Machine-learning estimates, not calculations

With surrogate r2SCAN+rVV10, we obtain for Hf (0001) with a ZrMo₂ (111) overlayer a W_sep of 5.72 J/m2.

With surrogate r2SCAN+rVV10, we obtain for Ni₃Sn₄ (201̄) with a SrHg (100) overlayer a W_sep of 1.97 J/m2.

Calculations on Cr₂AlC (101̄0) with a Li (110) overlayer with surrogate r2SCAN+rVV10 yield a W_sep of 2.01 J/m2.

With surrogate r2SCAN+rVV10, we obtain for RuAl₂ (111) with a RbBr (110) overlayer a W_sep of 0.36 J/m2.

Calculations on MgAu (110) with a NiGe (001) overlayer with surrogate r2SCAN+rVV10 yield a W_sep of 1.98 J/m2.

With surrogate r2SCAN+rVV10, we obtain for Fd-3m NdPt2(100) on I4/mmm WSi2(001) a W_sep of 3.47 J/m2.

With surrogate r2SCAN+rVV10, we obtain for Nb₃Pt (100) with a TmAu (100) overlayer a W_sep of 3.71 J/m2.

Calculations on Ca(111) on Ga-ended Ti2GaC(0001) (211 MAX structure) with surrogate r2SCAN+rVV10 (remark: this method has passed no lab check, and failed one on pairs that react) yield a W_sep of 2.01 J/m2.

With surrogate r2SCAN+rVV10, we obtain for Fm-3m Fe3Si(110) on R3c BiFeO3(11-20) (remark: this method failed a lab check: work of separation) a W_sep of 2.09 J/m2.

Calculations on RbNdO₂ (101̄4) with a Pt₂Si (101) overlayer with surrogate r2SCAN+rVV10 (remark: this method failed a lab check: work of separation) yield a W_sep of 1.08 J/m2.

Calculations on Ru (0001) on a Ta-terminated ε-Fe2N-structured Ta₂N (0001) substrate with surrogate r2SCAN+rVV10 (remark: this method has passed no lab check, and failed one on pairs that react) yield a W_sep of 6.03 J/m2.

With surrogate r2SCAN+rVV10, we obtain for YB₂ (101̄1) with a RuAl (110) overlayer a W_sep of 3.37 J/m2.

Calculations on P-31c Ti6O(0001) on Pm-3m YZn(100) with surrogate r2SCAN+rVV10 yield a W_sep of 3.37 J/m2.

Calculations on cubic CsPbBr₃ (100) with a NiMnSb (100) overlayer with surrogate r2SCAN+rVV10 (remark: this method failed a lab check: work of separation) yield a W_sep of 1.11 J/m2.

With surrogate r2SCAN+rVV10, we obtain for Bi₄Se₃ (0001) with a NiSb (101̄1) overlayer a W_sep of 1.12 J/m2.

Calculations on AlInAs₂ (100) [zincblende (110)] with a CdGeAs₂ (110) overlayer with surrogate r2SCAN+rVV10 yield a W_sep of 1.58 J/m2.

With surrogate r2SCAN+rVV10, we obtain for CuZn (110) on a CrB-structured YSi (010) substrate (remark: this method has passed no lab check, and failed one on pairs that react) a W_sep of 2.18 J/m2.

Calculations on C2/m As2Te3(001) on F-43m AlP(110) with surrogate r2SCAN+rVV10 yield a W_sep of 0.45 J/m2.

With surrogate r2SCAN+rVV10, we obtain for Tl (0001) on a B-terminated rhenium diboride-structured ReB₂ (0001) substrate (remark: this method has passed no lab check, and failed one on pairs that react) a W_sep of 1.01 J/m2.

With surrogate r2SCAN+rVV10, we obtain for Ca₂Ta₂O₇ (110) with a TaRuSb (110) overlayer a W_sep of 1.18 J/m2.

Calculations on LiZn (100) with a Co₂MnSi (110) overlayer with surrogate r2SCAN+rVV10 yield a W_sep of 2.36 J/m2.

Calculations on ZrH₂ (112) with a TaP (001) overlayer with surrogate r2SCAN+rVV10 yield a W_sep of 4.06 J/m2.

Calculations on NiBr₂ (0001) with a Ti₅Se₄ (100) overlayer with surrogate r2SCAN+rVV10 (remark: this method failed a lab check: work of separation) yield a W_sep of 0.26 J/m2.

With surrogate r2SCAN+rVV10, we obtain for CdBr₂ (0001) [4H polytype] with a MgO₂H₂ (0001) overlayer a W_sep of 0.21 J/m2.